Task: estimate the ML-r²SCAN result for Co3NiIn8 intermetallic (#221).
Answer: direction-averaged coefficient of linear thermal expansion (CLTE) at 300 K 14.2 ppm/K